Predictions of a model fitted to DFT (not calculations):

We ran ML-r2SCAN+rVV10 on amorphous 53SnO2-35ZnO-12WO3 (mol%) (remark: a learned potential made the glass) and found that its dens. is 6.44 g/cm^3.
When amorphous As20Ge25Te55 is calculated with ML-r2SCAN+rVV10 (remark: a learned potential made the glass), the dens. is 5.30 g/cm^3.
When amorphous SnO2 is calculated with ML-r2SCAN+rVV10 (remark: a learned potential made the glass), the dens. is 6.56 g/cm^3.
We ran ML-DFT-r2SCAN on amorphous Co54B30Zr8Ga8 (remark: a learned potential made the glass) and found that its dens. is 7.79 g/cm^3.
We ran ML-r2SCAN+rVV10 on amorphous Zn42Ag13Si39Te6 (remark: a learned potential made the glass) and found that its dens. is 5.53 g/cm^3.
We ran ML-DFT-r2SCAN on amorphous Ni65Ta27B8 (remark: a learned potential made the glass) and found that its dens. is 12.04 g/cm^3.
When amorphous Si0.56W0.4B0.04O0.754N1.084 is calculated with ML-r2SCAN+rVV10 (remark: a learned potential made the glass), the dens. is 5.53 g/cm^3.
We ran ML-r2SCAN+rVV10 on amorphous Si0.69La0.31O0.738N0.738 (remark: a learned potential made the glass) and found that its dens. is 4.21 g/cm^3.
We ran ML-r2SCAN+rVV10 on amorphous Sb34Ge14Ga15S37 (remark: a learned potential made the glass) and found that its dens. is 4.63 g/cm^3.
When amorphous Ge12Se78Te10 is calculated with ML-r2SCAN+rVV10 (remark: a learned potential made the glass), the dens. is 4.39 g/cm^3.
We ran ML-r2SCAN+rVV10 on amorphous Te82W18 oxide (remark: a learned potential made the glass) and found that its dens. is 5.85 g/cm^3.
When amorphous 25In2O3-40SnO2-35ZnO (mol%) is calculated with ML-r2SCAN+rVV10 (remark: a learned potential made the glass), the dens. is 6.53 g/cm^3.
When amorphous Ge59Si14Sb15Te12 is calculated with ML-r2SCAN+rVV10 (remark: a learned potential made the glass), the dens. is 5.17 g/cm^3.
When amorphous Zr62B32Ta6 is calculated with ML-DFT-r2SCAN (remark: a learned potential made the glass), the dens. is 6.78 g/cm^3.
When amorphous B63Ti20Sr17 oxide is calculated with ML-r2SCAN+rVV10 (remark: a learned potential made the glass), the dens. is 2.99 g/cm^3.
When amorphous Pb37Se43Te20 is calculated with ML-r2SCAN+rVV10 (remark: a learned potential made the glass), the dens. is 6.80 g/cm^3.
We ran ML-DFT-r2SCAN on amorphous Y44Fe41P15 (remark: a learned potential made the glass) and found that its dens. is 5.29 g/cm^3.
We ran ML-r2SCAN+rVV10 on amorphous 56SrO-19Nb2O5-25GeO2 (mol%) (remark: a learned potential made the glass) and found that its dens. is 4.55 g/cm^3.
We ran ML-r2SCAN+rVV10 on amorphous In53Te29Se11Sb7 (remark: a learned potential made the glass) and found that its dens. is 6.09 g/cm^3.
We ran ML-r2SCAN+rVV10 on amorphous 45.7La2O3-42.5ZrO2-11.8Ta2O5 (mol%) (remark: a learned potential made the glass) and found that its dens. is 6.41 g/cm^3.
When amorphous Al51B41Sc8 oxynitride with 50% N is calculated with ML-r2SCAN+rVV10 (remark: a learned potential made the glass), the dens. is 2.80 g/cm^3.
When amorphous Ta47Pb41Ag12 oxide is calculated with ML-r2SCAN+rVV10 (remark: a learned potential made the glass), the dens. is 8.16 g/cm^3.
When amorphous 85HfO2-11.4TiO2-3.6Al2O3 (mol%) is calculated with ML-r2SCAN+rVV10 (remark: a learned potential made the glass), the dens. is 8.64 g/cm^3.
When amorphous 55SiO2-45TeO2 (mol%) is calculated with ML-r2SCAN+rVV10 (remark: a learned potential made the glass), the dens. is 3.92 g/cm^3.